Machine-learning estimates, not calculations

When interstitial N next to interstitial vanadium (V, which isn't a vacancy) in monoclinic HfO2 [P21/c] is calculated with ML-HSE06, the association energy (E$_{F}$ at the CBM, isolated defects minus complex) is -0.14 eV.

We ran ML-HSE06 on As on Si's site next to interstitial Cr in zinc-blende SiGe [F-43m] (an ordered alloy) and found that its complex binding energy with E_F at mid-gap is -0.09 eV.

We ran ML-HSE06 on the As_O-N_O pair in β-Ga2O3 and found that its reaction energy gain for As_O(+3) + N_O(+1) → As_O–N_O(+4) is 1.86 eV.

When the La_Ti-Mg_Ti complex in rutile TiO2 [P42/mnm] is calculated with surrogate HSE06, the association energy for La_Ti(+1) + Mg_Ti(-2) → La_Ti–Mg_Ti(-1) is 0.59 eV.

We ran ML-predicted HSE06 on Al occupying one Zr site directly beside the Te-on-O substitution in monoclinic ZrO2 [P21/c] and found that its energy lowering upon pairing, Al_Zr(-1) + Te_O(+4) → Al_Zr–Te_O(+3) is 3.31 eV.

We ran ML-predicted HSE06 on the Mg_C-Cr_i pair in diamond and found that its binding energy of the pair in charge state +1 is 5 eV.

When the first-neighbour pair formed by Ag on the Ge sublattice and B occupying one Ge site in Ge-I is calculated with estimated HSE06, the reaction energy gain for Ag_Ge(-1) + B_Ge(-1) → Ag_Ge–B_Ge(-2) is -0.11 eV.

When Pd on the Si site paired with an extra, interstitial Cu atom in diamond cubic Si is calculated with estimated HSE06, the energy gain upon Pd_Si(-1) + Cu_i(+1) → Pd_Si–Cu_i(0) is 0.87 eV.

We ran surrogate HSE06 on a nearest-neighbor pair of Ga at a Si site and Be on the Si site in alpha-quartz SiO2 [P3221] and found that its binding energy (attraction positive) for Be_Si(0) + Ga_Si(0) → Be_Si–Ga_Si(0) is 1.52 eV.

We ran ML-predicted HSE06 on the C_i defect in the first coordination shell of the Ge-on-Al substitution in alpha-Al2O3 and found that its binding energy at E_F = the valence band's top is -2.19 eV.

We ran ML-estimated HSE06 on Ta replacing a Sc atom beside a Ga atom occupying a Sc site in cubic Sc2O3 [Ia-3] and found that its binding energy (positive if they attract) (Ga_Sc(0) + Ta_Sc(+2) → Ga_Sc–Ta_Sc(+2)) is 0.25 eV.

We ran ML-predicted HSE06 on Ag occupying one Ti site with the La_Sr substitutional defect as its nearest neighbour in tetragonal SrTiO3 [I4/mcm] and found that its binding energy with pair and constituents neutral is 2.74 eV.

When Mn at a site normally held by Zr and a single Ag atom replacing Zr side by side in HfZrO4 [Pc] (an ordered alloy) is calculated with ML-HSE06, the binding energy associated with Ag_Zr(-3) + Mn_Zr(-2) → Ag_Zr–Mn_Zr(-5) is -0.68 eV.

When a F interstitial beside B substituting for C in 4H-SiC is calculated with ML-predicted HSE06, the charge-conserving binding energy for B_C(+1) + F_i(+1) → B_C–F_i(+2) is 2.4 eV.

When the Na_Ca-Ta_Ca complex in fluorite CaF2 is calculated with surrogate HSE06, the binding energy at E_F = mid-gap is 0.88 eV.

When Al on In's site next to interstitial K in bixbyite In2O3 is calculated with ML-predicted HSE06, the binding energy when E_F lies at mid-gap is 0.27 eV.

When a B atom occupying a La site next to Nb on the La site in rhombohedral LaAlO3 is calculated with surrogate HSE06, the stabilization energy of the pair in B_La(+2) + Nb_La(+2) → B_La–Nb_La(+4) is 0.27 eV.

We ran ML-predicted HSE06 on S on N's site next to a vacancy of N in orthorhombic Si2N2O and found that its energy gain upon S_N(0) + v_N(-1) → S_N–v_N(-1) is 1.74 eV.

We ran ML-estimated HSE06 on the Mg_In-Ti_In complex in In0.5Ga0.5As, with In and Ga in alternate (001) planes (the real alloy is mostly random) and found that its complex binding energy with E_F at the conduction band's bottom is 0.25 eV.

We ran surrogate HSE06 on interstitial chromium paired with interstitial vanadium in zinc-blende BN and found that its binding energy (> 0 is attractive) for Cr_i[0] + vanadium_i[+] → (Cr_i-vanadium_i)[+] is 2.26 eV.

When a Nb atom occupying a Zn site next to a Cl_i interstitial in zincite (ZnO) is calculated with ML-estimated HSE06, the binding energy of the pair in charge state +3 is -0.83 eV.

When tin on the zinc site paired with a lithium interstitial in zinc-blende ZnSe is calculated with ML-estimated HSE06, the charge-neutral pair binding energy is 0.29 eV.

We ran ML-HSE06 on P substituting for Sn and Mg substituting for Sn on neighbouring sites in litharge-type SnO and found that its binding energy (positive if they attract) (Mg_Sn(0) + P_Sn(+1) → Mg_Sn–P_Sn(+1)) is 0.38 eV.

We ran estimated HSE06 on a single Nb atom replacing Zn next to one Al atom in place of a host Zn atom in zinc-blende ZnTe and found that its energy released by the reaction Al_Zn(+1) + Nb_Zn(-1) → Al_Zn–Nb_Zn(0) is 0.41 eV.